Learned estimates of DFT results for materials that may not exist:

Within ML-DFT (r2SCAN), the (11-20) surface of GaMo4Se8 (space group R3m) is found to have a valence band maximum below the vacuum level of 5.08 eV.

Within ML-r2SCAN on a learned potential's paths, yttrium hopping between interstitial positions in YRh₂Ge (space group No. 139) (path: the easiest) is found to have a migration energy barrier of 0.80 eV.

GaSc2N3 (space group Cmc21) was studied in ML-hybrid DFT (HSE06), where its high-frequency relative permittivity equals 5.86.

amorphous Sm0.8Sc0.2O1.5 on GaN was studied in ML-r2SCAN with hybrid band edges (remark: a learned potential made the glass; this method failed a lab check; 4f levels left out), where its conduction-edge offset (Sm₀.₈Sc₀.₂O₁.₅ relative to GaN) equals 1.33 eV.

Within ML-DFT (r2SCAN), melt-quenched amorphous silicon strontium oxynitride (Sr/(Si+Sr) = 0.1, N/(N+O) = 0.79) (remark: a learned potential made the glass) is found to have a total dielectric constant (electronic + ionic) of 8.7.

the Tc₃Mg/amorphous SiO₂ interface was studied in ML-DFT (r2SCAN) (remark: a learned potential made the glass), where its ideal work of separation with unrelaxed surfaces equals 1.45 J/m2.

Co in Ti at 750 K was studied in ML-DFT (r2SCAN), where its grain-boundary segregation free energy ΔG_seg equals -0.66 eV.

Gold diffusion via vacancies in AuAlS₂ (space group No. 122) (ion charge: 1, path: the easiest) was studied in ML-HSE06 on a learned potential's paths, where its migration energy barrier equals 0.42 eV.